# Surrogate-model predictions for known or invented materials

Within an ML model of a dielectric-dependent hybrid+SOC, the interface of LaLuO₃ with SrHfO₃ (substrate: PbZr₀.₅Hf₀.₅O₃(001)) (remark: this method failed a lab check) is found to have a conduction band offset Ec(SrHfO₃) − Ec(LaLuO₃) of -1.06 eV. the interface of Ba₀.₅Pb₀.₅ZrO₃ with LaScO₃ (substrate: PbZrO₃(001)) was studied in an ML model of a dielectric-dependent hybrid+SOC (remark: this method failed a lab check), where its conduction band offset Ec(LaScO₃) − Ec(Ba₀.₅Pb₀.₅ZrO₃) equals 1.29 eV. the interface of Ba₀.₅Sr₀.₅TiO₃ with PbZr₀.₇₅Hf₀.₂₅O₃ (substrate: Ba₀.₅Pb₀.₅TiO₃(001)) was studied in an ML model of a dielectric-dependent hybrid+SOC (remark: this method failed a lab check), where its conduction band offset Ec(PbZr₀.₇₅Hf₀.₂₅O₃) − Ec(Ba₀.₅Sr₀.₅TiO₃) equals 0.39 eV. Within an ML model of a dielectric-dependent hybrid+SOC, LaScO3/CaSnO3 on Ba0.5Ca0.5SnO3(001) (remark: this method failed a lab check) is found to have a conduction band offset Ec(CaSnO₃) − Ec(LaScO₃) of -2.31 eV.